Compound, Space group, System, Theory, Remark, Result
Al7CuFe4Ru, Fm-3m, "neutral Cu vacancy, Cu-rich regime", ML-r²SCAN, -, E_form 0.74 eV
"tetragonal Ba2SnO4(001) covered by hexagonal GaN(10-10), lattice match 2", -, -, ML-r2SCAN+rVV10 with HSE06 band edges, -, valence band step from the substrate to the film 1.56 eV
ScTi3, Pnma, -, ML-r²SCAN, -, plasma frequency ω_p 1.82 eV
Hf4BiSbN2, P-6m2, -, ML-r²SCAN, -, plasma frequency ω_p 4.48 eV
HfNi8S3, P3m1, -, ML-r²SCAN, -, plasma frequency ω_p 1.95 eV
Cl6ErHgRb, Cc, -, ML-HSE06, 4f levels left out, estimated E_gap 4.28 eV
LaZn3, P6_3/mmc, "Zn and La on each other's sites, charge: 0", ML-r²SCAN, -, energy required to interchange two atoms on nearby lattice sites 2.23 eV
GaSb(001) with a NiAl overlayer, -, -, ML-r²SCAN, -, interfacial energy σ 1.24 J m-2
C2In(100) surface, C2/m, -, ML-r2SCAN+rVV10, -, E_surf 0.31 J m-2
GaAs/Al0.6875Ga0.3125As interface on a (001) GaP substrate, -, -, ML-HSE06 + SOC, this method failed a lab check, valence band step from the second layer to the first layer 0.42 eV
Ga6N5O(11-20) surface, P3m1, -, ML-r²SCAN, -, E_vac − E_F 4.79 eV
Ag13Ga2(010) surface, Cmce, -, ML-r²SCAN, -, E_vac − E_F 4.33 eV